# Estimates from a network trained on simulations for possibly hypothetical materials

Calculations on cubic SrBa4Sb3O12 (space group No. 229) with ML-r2SCAN yield a lateral contraction ratio ν of 0.26.

With ML-r2SCAN, we obtain for orthorhombic Yb2OSe2 (space group No. 72) a lateral contraction ratio ν of 0.32.

Calculations on MgRhNiGa (space group F-43m) with ML-r2SCAN yield a lateral contraction ratio ν of 0.37.

Calculations on trigonal PbSnCo4Fe2 (space group No. 164) with ML-r2SCAN yield a lateral contraction ratio ν of 0.33.